# A fitted model's guesses (not first-principles results)

At the ML-r2SCAN meta-GGA level, monoclinic IrSiSe (space group No. 8) shows a zero-point vibrational energy (ZPVE) of 43.9 meV per atom.
According to ML-r²SCAN+U, monoclinic TiSi3S9 (space group No. 9) has a zero-point vibrational energy (ZPVE) of 52.3 meV per atom.
At the ML-r2SCAN meta-GGA level, monoclinic Sc3HfO6 (space group No. 11) shows a zero-point vibrational energy (ZPVE) of 66.9 meV per atom.
At the ML-r2SCAN meta-GGA level, AuGaF6 (space group Fm-3m) shows a zero-point vibrational energy (ZPVE) of 48.7 meV per atom.
According to ML-r2SCAN meta-GGA, Au3As11 (space group Cm) has a zero-point vibrational energy (ZPVE) of 26.3 meV per atom.
According to ML-r2SCAN meta-GGA, triclinic ZnSnSiO5 (space group No. 2) has a zero-point vibrational energy (ZPVE) of 80 meV per atom.
At the ML-r2SCAN meta-GGA level, WAl12 (space group Im-3) shows a zero-point vibrational energy (ZPVE) of 44.0 meV per atom.
According to ML-r2SCAN meta-GGA, Hg2OCl (space group P-1) has a zero-point vibrational energy (ZPVE) of 32.0 meV per atom.
At the ML-r2SCAN meta-GGA level, orthorhombic CeCoH5 (space group No. 63) shows a zero-point vibrational energy (ZPVE) of 150 meV per atom.
According to ML-r2SCAN meta-GGA, rhombohedral cesium metaborate (CsBO2) (space group No. 166) has a zero-point vibrational energy (ZPVE) of 90 meV per atom.
According to ML-r2SCAN meta-GGA, hexagonal W7ReC8 (space group No. 187) has a zero-point vibrational energy (ZPVE) of 78 meV per atom.
According to ML-r2SCAN meta-GGA, trigonal Zr4Ti2Cr2C (space group No. 162) has a zero-point vibrational energy (ZPVE) of 36.9 meV per atom.
At the ML-r2SCAN meta-GGA level, orthorhombic La2Rh (space group No. 63) shows a zero-point vibrational energy (ZPVE) of 14.6 meV per atom.
According to ML-r2SCAN meta-GGA, SrMg2O3 (space group Immm) has a zero-point vibrational energy (ZPVE) of 63.8 meV per atom.
At the ML-r²SCAN+rVV10 level, monoclinic Sr2ZnSbN (space group No. 11) shows a zero-point vibrational energy (ZPVE) of 32.6 meV per atom.
At the ML-r2SCAN meta-GGA level, orthorhombic Hg5O4S (space group No. 71) shows a zero-point vibrational energy (ZPVE) of 35.1 meV per atom.
According to ML-r²SCAN+rVV10, hexagonal K6ZnTe4 (space group No. 186) has a zero-point vibrational energy (ZPVE) of 17.9 meV per atom.
According to ML-r2SCAN meta-GGA, hexagonal ZrIrP (space group No. 189) has a zero-point vibrational energy (ZPVE) of 37.2 meV per atom.
At the ML-r²SCAN+U level, tetragonal Ra5Y8Mn4O21 (space group No. 87) shows a zero-point vibrational energy (ZPVE) of 50.3 meV per atom.
According to ML-r²SCAN+U, MnCoSO3 (space group Cm) has a zero-point vibrational energy (ZPVE) of 61.7 meV per atom.
According to ML-r2SCAN meta-GGA, monoclinic Tb2Co(SO4)2(OH)4 (space group No. 14) has a zero-point vibrational energy (ZPVE) of 128 meV per atom.
According to ML-r²SCAN+rVV10, triclinic Cs9Na3I2Br10 (space group No. 2) has a zero-point vibrational energy (ZPVE) of 13.7 meV per atom.
At the ML-r2SCAN meta-GGA level, orthorhombic Sr3Ca3As2O11 (space group No. 65) shows a zero-point vibrational energy (ZPVE) of 62.0 meV per atom.
According to ML-r²SCAN+rVV10, monoclinic La7PCl5F21 (space group No. 4) has a zero-point vibrational energy (ZPVE) of 47.9 meV per atom.